According to ML-r2SCAN+U shifted to the HSE06 gap, Bi5S3O12Cl in #71 has a birefringence at 589 nm of 0.087.
According to ML-r2SCAN+U shifted to the HSE06 gap, TaFeO(PO4) in P-1 has a birefringence at 589 nm of 0.106.